Surrogate-model predictions

1. 4H-SiC in P63mc, first-neighbour pair formed by a single Cl atom replacing C and a single As atom replacing C: ML-estimated HSE06 binding energy (positive if they attract) (As_C(+1) + Cl_C(+3) → As_C–Cl_C(+4)) -1.27 eV
2. monoclinic HfO2, one F atom in place of a host O atom paired with La on the Hf sublattice at nearest-neighbour distance: estimated HSE06 binding energy (positive if they attract) (F_O(-1) + La_Hf(-1) → F_O–La_Hf(-2)) 0.54 eV
3. θ-Al2O3, As on O's site next to Ge on Al's site: surrogate HSE06 complex binding energy with E_F at mid-gap 1.58 eV
4. silicon, one Cr atom in an interstitial position as a nearest neighbour of Pt occupying one Si site: ML-HSE06 neutral binding energy 1.62 eV
5. β-Ga2O3, complex of substitutional Se on the O sublattice and interstitial Li: ML-HSE06 binding energy with the Fermi level at mid-gap 0.07 eV